Surrogate-model predictions

film of L10 NbIr(110) on bcc Ta(111) by surrogate r²SCAN+rVV10 => ideal work of separation (W_sep) 5.4 J m-2
film of cubic TiIr3(100) on cubic CdTe(110) by surrogate r²SCAN+rVV10 (remark: this method failed a lab check: work of separation) => ideal work of separation (W_sep) 2.3 J m-2
film of cubic CuBr(100) on cubic AlP(110) by surrogate r²SCAN+rVV10 => ideal work of separation (W_sep) 1.1 J m-2
Im-3m Cs(110) on Fm-3m PtIn2(111) by surrogate r²SCAN+rVV10 => ideal work of separation (W_sep) 0.8 J m-2
film of cubic Ta3Al2C(100) on cubic Ir(100) by surrogate r²SCAN+rVV10 => ideal work of separation (W_sep) 5.5 J m-2
film of B27-TiB(210) on cubic RbCaF3(100) by surrogate r²SCAN+rVV10 (remark: this method failed a lab check: work of separation) => ideal work of separation (W_sep) 1.3 J m-2
film of hexagonal Pr(0001) on trigonal GeO2(10-10) by surrogate r²SCAN+rVV10 (remark: this method failed a lab check: work of separation) => ideal work of separation (W_sep) 3.6 J m-2
P4/mbm Ta3B2(100) on Pm-3m Ni3Ge(110) by surrogate r²SCAN+rVV10 => ideal work of separation (W_sep) 5.9 J m-2
Fm-3m NaF(100) on P21/c NdPO4(010) by surrogate r²SCAN+rVV10 => ideal work of separation (W_sep) 0.5 J m-2
Pbcn W2C(101) on I-42d CdSnAs2(101) by surrogate r²SCAN+rVV10 (remark: this method failed a lab check: work of separation) => ideal work of separation (W_sep) 2.8 J m-2
La(001)/TaN-terminated Ta2N(10−11) (ε-Fe2N structure) interface by surrogate r²SCAN+rVV10 (remark: this method has passed no lab check, and failed one on pairs that react) => separation work 2.5 J m-2
film of trigonal Ti3O(0001) on bcc Mo(111) by surrogate r²SCAN+rVV10 => ideal work of separation (W_sep) 4.8 J m-2
film of cubic AuZn(110) on rhombohedral BiAlO3(11-20) by surrogate r²SCAN+rVV10 (remark: this method failed a lab check: work of separation) => ideal work of separation (W_sep) 1.4 J m-2
film of rhombohedral Ti5Al2C3(0001) on orthorhombic GdAlO3(100) by surrogate r²SCAN+rVV10 (remark: this method failed a lab check: work of separation) => ideal work of separation (W_sep) 2.6 J m-2
Pt3Sn(111)/NbB(111) (CrB structure) interface by surrogate r²SCAN+rVV10 (remark: this method has passed no lab check, and failed one on pairs that react) => separation work 3.9 J m-2
film of tetragonal V3B2(201) on monoclinic As2S3(010) by surrogate r²SCAN+rVV10 (remark: this method failed a lab check: work of separation) => ideal work of separation (W_sep) 2.6 J m-2